# Properties predicted by machine learning for known or invented materials

When interstitial H in Te in P3121, #152 is calculated with ML-DD-RSH-CAM (remark: further charges may be stable), the E(0/1+) - E_VBM is 0.50 eV.

We ran ML-r2SCAN meta-GGA on a (112)-oriented surface of KSc3O5 in Pnma, #62 and found that its E_vac − E_VBM is 5.19 eV.